Sr6Y2Al4O15 (C2, monoclinic), Hf substituting for Y
functional: ML-DD-RSH-CAM
remark: further charges may be stable
(0/1-) defect level above the top of the valence band: 7.01 eV

amorphous Ti49Te27Al24 oxide
functional: ML-r²SCAN
remark: a learned potential made the glass
ε(0): 19.7

Ce8FeCo7O24 (P2, monoclinic)
functional: ML-r2SCAN+U
electron effective mass m*: 27.3 mₑ

MgB2C2 (I4/mcm, tetragonal), vacant Mg site
functional: ML-r2SCAN with HSE06 band edges
remark: further charges may be stable
(0/1-) defect level above the top of the valence band: 0.00 eV

Ag2CoSnS4 (I-42m, tetragonal), Va_Ag migration, ion charge: 1, path: the easiest
functional: ML-r2SCAN on a learned potential's paths
Em: 0.53 eV

LiBaIrF6 (P-31c, trigonal), F interstitial
functional: ML-r2SCAN with HSE06 band edges
remark: further charges may be stable
(1+/0) defect level above the top of the valence band: 0.67 eV

F-43m ZnTe(110) on P42/mnm MnF2(100)
functional: ML-r2SCAN+rVV10 with HSE06 band edges
VBO (ZnTe − MnF2): 1.95 eV

glassy Y0.56Si0.4Ti0.04O1.047N0.449
functional: ML-r²SCAN
remark: a learned potential made the glass
formation energy: -2.83 eV per atom